Y8Zr7Tl2TeSe6 (10-11) (R3m, rhombohedral) / ML-r2SCAN / work function: 3.22 eV
Pd2PtZn9 (01-18) (R3m, rhombohedral) / ML-r2SCAN / work function: 4.59 eV
LaAgGa5 (112) (P4/mmm, tetragonal) / ML-r2SCAN / work function: 3.87 eV
Mg2Ga9Al (001) (P4/mmm, tetragonal) / ML-r2SCAN / work function: 4.21 eV
Sc4AlO2 (10-10) (P63/mmc, hexagonal) / ML-r2SCAN / work function: 3.28 eV
Ca4Ga6CuAg (110) (Cm, monoclinic) / ML-r2SCAN+rVV10 / work function: 3.16 eV
Mg17Al11Si (110) (Cm, monoclinic) / ML-r2SCAN / work function: 3.77 eV
U2Sc4SiS5 (10-1) (C2/m, monoclinic) / ML-r2SCAN / work function: 3.08 eV